Estimates from a network trained on simulations for known or invented materials:

Calculations on the (101) surface of SmNi2Ge2Rh8 [I4/mmm] with ML-RPBE yield an E_ads(H) from RPBE of -0.62 eV.

With ML-r²SCAN, we obtain for a neutral Al monovacancy in orthorhombic Al5Co6Ta [Cmmm] (Al-rich conditions) a ΔEf of 2.90 eV.

With ML-r²SCAN, we obtain for hexagonal InGdO3 an effective mass of electrons of 0.39 m_0.

Calculations on rhombohedral Cr3Ag2Ge4Si3O24 [R32] with ML-r²SCAN yield an electronic part of the relative permittivity (εel) of 3.87.

With ML-r²SCAN+rVV10, we obtain for glassy B-N-C (33 at.% N and 28 at.% C, balance B, density 2.550 g/cm³) (remark: a learned potential made the glass) an E of 294 GPa.

With ML-r²SCAN with HSE06 band edges, we obtain for the Ge (100)/PtSn interface (remark: this method failed a lab check) a ΦBn of 0.68 eV.

With ML-r²SCAN, we obtain for orthorhombic PtK3HSe2O6F2 [Cmc21] an effective mass of electrons of 1.38 m_0.

Calculations on rhombohedral SnAlGa2 [R-3m] with ML-r²SCAN yield a B0 of 62 GPa.

Calculations on glassy Te-Sb-Nb-S (43 at.% Sb, 8 at.% Nb and 3 at.% S, balance Te) with ML-r²SCAN with HSE06's shift (remark: a learned potential made the glass; this method failed a lab check) yield an estimated Tauc gap energy ET of 0.66 eV.

Calculations on Ag (111) on NaTaO3 (010) (orthorhombic perovskite structure) with ML-r²SCAN+rVV10 with HSE06 band edges yield a ΦBn of 0.78 eV.

Calculations on triclinic CaC2O4 (-112) [P-1] (from the bulk band edges) with ML-HSE yield a VBM depth below vacuum of 7.89 eV.

Calculations on Hf at the Rb position in monoclinic Rb2Ge3P3 [C2/m] with ML-r²SCAN+rVV10 with HSE06 band edges (remark: further charges may be stable) yield a (1+/0) CTL above the VBM of 1.20 eV.

Calculations on orthorhombic TaAgO3 (110) [Cmcm] with ML-r²SCAN yield a VBM depth below vacuum of 6.20 eV.

Calculations on tetragonal HAlTe2 (102) [I-42d] (from the bulk band edges) with ML-HSE yield a VBM depth below vacuum of 5.94 eV.

Calculations on amorphous Si68Sr29Sc3 oxynitride with 17% N with ML-r²SCAN (remark: a learned potential made the glass) yield an estimated Eg including tail states of 3.60 eV.

With ML-r²SCAN+rVV10, we obtain for CoAl (110) on PbF2 (111) (fluorite structure) (remark: this method failed a lab check) an interface separation energy of 0.82 J m-2.